{"compound": "CsVN₂", "space_group": "C2/c, No. 15", "method": "ML-DFT-r2SCAN", "mean κ_lat at 300 K with no phonon–isotope scattering (r2SCAN phonon BTE) [W m⁻¹ K⁻¹]": 5}
{"compound": "Mg3BeS4", "space_group": "I-42m", "system": "temperature: 300", "method": "ML-DFT-r2SCAN", "mean κ_lat at 300 K with no phonon–isotope scattering (r2SCAN phonon BTE) [W m⁻¹ K⁻¹]": 23}
{"compound": "GdAlIn₃F₉", "space_group": "Fmmm, No. 69", "system": "temperature: 300", "method": "ML-r²SCAN+rVV10", "mean κ_lat at 300 K with no phonon–isotope scattering (r2SCAN phonon BTE) [W m⁻¹ K⁻¹]": 0.9}
{"compound": "MgCuO₂", "space_group": "P4/mbm, No. 127", "system": "T = 300 K", "method": "ML-DFT-r2SCAN", "isotope-pure lattice thermal conductivity (LTC) [W m⁻¹ K⁻¹]": 25}